Predictions of a model fitted to DFT for known or invented materials

## palladium (111)/scandium oxide (110)
ML-r2SCAN+rVV10 with HSE06 band edges results
remark: this method failed a lab check
ΦBn: 2.81 eV

## TmIn3 (100)/distrontium silicide (100)
ML-r2SCAN+rVV10 with HSE06 band edges results
remark: this method failed a lab check; 4f levels left out
ΦBn: 0.24 eV

## titanium aluminide (101)/RbTmO2 (0001)
ML-r2SCAN+rVV10 with HSE06 band edges results
remark: this method failed a lab check; 4f levels left out
ΦBn: 4.39 eV

## zirconium trialuminide (001)/arsenic trisulfide (010)
ML-r2SCAN+rVV10 with HSE06 band edges results
remark: this method failed a lab check
ΦBn: 1.45 eV

## Pd5B2 (100)/HgCdO2 (100)
ML-r2SCAN+rVV10 with HSE06 band edges results
remark: this method failed a lab check
ΦBn: 0.20 eV

## ruthenium dioxide (101)/Ba3As2O8 (0001), fit 2
ML-r2SCAN+rVV10 with HSE06 band edges results
remark: this method failed a lab check
ΦBn: 4.45 eV

## Ta5B6 (111)/silica (001) [I-42d]
ML-r2SCAN+rVV10 with HSE06 band edges results
remark: this method failed a lab check
ΦBn: 3.28 eV

## TmAu (110)/bismuth diselenide (100)
ML-r2SCAN+rVV10 with HSE06 band edges results
remark: this method failed a lab check; 4f levels left out
ΦBn: 0.35 eV

## P4/mmm FePt(001) on Fd-3m C(100)
ML-r2SCAN+rVV10 with HSE06 band edges results
remark: this method failed a lab check
ΦBn: 4.34 eV

## Cmcm ZrSi2(001) on Cmcm Ta3N5(110)
ML-r2SCAN+rVV10 with HSE06 band edges results
remark: this method failed a lab check
ΦBn: 0.20 eV

## nickel monoaluminide (110)/copper indium oxide (01-12)
ML-r2SCAN+rVV10 with HSE06 band edges results
remark: this method failed a lab check
ΦBn: 0.29 eV

## Pm-3m PrCd(110) on Fm-3m SrS(100)
ML-r2SCAN+rVV10 with HSE06 band edges results
remark: this method failed a lab check; 4f levels left out
ΦBn: 0.35 eV

## HoHg (110)/lanthanum vanadate (001)
ML-r2SCAN+rVV10 with HSE06 band edges results
remark: this method failed a lab check; 4f levels left out
ΦBn: 0.59 eV

## platinum diselenide (0001)/NdPdBi (100)
ML-r2SCAN+rVV10 with HSE06 band edges results
remark: this method failed a lab check; 4f levels left out
ΦBn: 0.34 eV

## Fm-3m Ni(100) on P31c Ge3Sb4(10-10)
ML-r2SCAN+rVV10 with HSE06 band edges results
remark: this method failed a lab check
ΦBn: 0.39 eV

## titanium (0001)/calcium orthostannate (010)
ML-r2SCAN+rVV10 with HSE06 band edges results
remark: this method failed a lab check
ΦBn: 0.47 eV

## Fm-3m Au(100) on C2/m Gd3BiO3(100)
ML-r2SCAN+rVV10 with HSE06 band edges results
remark: this method failed a lab check; 4f levels left out
ΦBn: 0.97 eV

## Pm-3m Cu3Au(100) on Pbam Bi2Al4O9(010)
ML-r2SCAN+rVV10 with HSE06 band edges results
remark: this method failed a lab check
ΦBn: 1.04 eV

## aluminum (110)/Cu2MgSiSe4 (110), fit 3
ML-r2SCAN+rVV10 with HSE06 band edges results
remark: this method failed a lab check
ΦBn: 0.98 eV

## Pnma TiSi(110) on Fm-3m CdO(100), fit 2
ML-r2SCAN+rVV10 with HSE06 band edges results
remark: this method failed a lab check
ΦBn: -0.99 eV

## HfRu (100)/barium zinc fluoride (010)
ML-r2SCAN+rVV10 with HSE06 band edges results
remark: this method failed a lab check
ΦBn: 0.73 eV

## lanthanum monosulfide (100)/CaMg2Bi2 (0001)
ML-r2SCAN+rVV10 with HSE06 band edges results
remark: this method failed a lab check
ΦBn: 0.20 eV

## iron platinum (101)/trigonal lanthanum oxide (0001)
ML-r2SCAN+rVV10 with HSE06 band edges results
remark: this method failed a lab check
ΦBn: 2.03 eV

## molybdenum phosphide (10-10)/Sr3BiN (110)
ML-r2SCAN+rVV10 with HSE06 band edges results
remark: this method failed a lab check
ΦBn: 0.81 eV

## Ag3Sn (001)/MgSe2 (100)
ML-r2SCAN+rVV10 with HSE06 band edges results
remark: this method failed a lab check
ΦBn: 1.48 eV

## zirconium tritelluride (001)/aluminum nitride (11-20)
ML-r2SCAN+rVV10 with HSE06 band edges results
remark: this method failed a lab check
ΦBn: 4.07 eV

## niobium phosphide (001)/beryllium silicon nitride (100)
ML-r2SCAN+rVV10 with HSE06 band edges results
remark: this method failed a lab check
ΦBn: 3.40 eV

## molybdenum (100)/beryllium telluride (100), fit 2
ML-r2SCAN+rVV10 with HSE06 band edges results
remark: this method failed a lab check
ΦBn: 1.67 eV

## diyttrium carbide (0001)/Ca4As2O (001), fit 2
ML-r2SCAN+rVV10 with HSE06 band edges results
remark: this method failed a lab check
ΦBn: 0.00 eV

## P6/mmm VB2(10-11) on P63/mmc MnTe(0001), fit 2
ML-r2SCAN+rVV10 with HSE06 band edges results
remark: this method failed a lab check
ΦBn: 0.77 eV

## Fm-3m Al(110) on Pcca BiGaO3(001)
ML-r2SCAN+rVV10 with HSE06 band edges results
remark: this method failed a lab check
ΦBn: 0.36 eV

## tungsten disilicide (101)/Mg2NF (001)
ML-r2SCAN+rVV10 with HSE06 band edges results
remark: this method failed a lab check
ΦBn: 1.49 eV